- orthorhombic LiCuPO₄ (Imma, #74), neutral vacancy on the phosphorus sublattice, P-rich chemical potentials: ML-r²SCAN ΔE_f 11.6 eV
- Ir3Rh on amorphous SiO2: ML-r²SCAN (remark: a learned potential made the glass) work of adhesion W_ad for rigid separation 0.6 J m-2
- rhombohedral CdGaSbS (R3m, #160), Cd–Ga antisite pair, charge: 0: ML-r²SCAN energy cost of swapping two nearby atoms 1.3 eV
- Ir5Be4Si2 (P-3m1): ML-r²SCAN bulk resistivity at room temperature 5 μΩ cm
- orthorhombic Ca₂Ga₂O₅(100) surface (Pbca, #61): ML-r²SCAN+rVV10 IP 5.6 eV
- tetragonal Ca₂La₃Al₁₀(102) surface (P4₁2₁2, #92): ML-r²SCAN+rVV10 electron work function 3.5 eV
- rhombohedral trifluoride-type AlF₃ (112̄0) with an Au (001) overlayer: ML-r²SCAN+rVV10 (remark: this method failed a lab check) work of separation W_sep 0.3 J m-2
- amorphous SiO₂-ZrO₂-TiO₂-Sc₂O₃ (molar ratio 45.2:26.9:20.4:7.5): ML-r²SCAN with HSE06's shift (remark: a learned potential made the glass; this method failed a lab check) predicted Tauc band gap 4.6 eV
- orthorhombic Ni₃Li (Cmce, #64), Ni–Li antisite pair, charge: 0: ML-r²SCAN energy cost of swapping two nearby atoms 0.4 eV
- rhombohedral La₂Mg₁₆Ga (R3m, #160): ML-r²SCAN ΔE_f -0.1 eV per atom
- β-Al0.25In0.25Ga1.5O3/β-In0.5Ga1.5O3 on β-Al1.25In0.25Ga0.5O3(010): an ML model of a dielectric-dependent hybrid+SOC (remark: this method failed a lab check) E_v(β-Al₀.₂₅In₀.₂₅Ga₁.₅O₃) - E_v(β-In₀.₅Ga₁.₅O₃) 0.0 eV
- a-Ti₀.₆Y₀.₄O₁.₈ on monolayer WS₂: ML-r²SCAN with hybrid band edges (remark: a learned potential made the glass; this method failed a lab check) E_c(Ti₀.₆Y₀.₄O₁.₈) - E_c(WS₂) 1.2 eV
- CuCl (110)/Na₂O (110) heterojunction: ML-r²SCAN+rVV10 with HSE06 band edges E_v(CuCl) - E_v(Na₂O) 1.5 eV
- monoclinic Y₃Pd₄Mg₇(110) surface (C2/m, #12): ML-r²SCAN+rVV10 electron work function 3.5 eV
- Sr3ScTe3 (Imm2): ML-r²SCAN+rVV10 shear modulus 19 GPa
- AgSn2P (R-3m): ML-r²SCAN shear modulus 30 GPa